Surrogate-model predictions

compound & system & functional & binding energy with pair and constituents neutral [eV] \\
\hline
Hf0.5Zr0.5O2 in hafnia's polar orthorhombic form, with Hf and Zr in alternate (001) planes & nearest-neighbour pair of W occupying one Hf site and the Sc-on-Hf substitution & surrogate HSE06 & 2.97 \\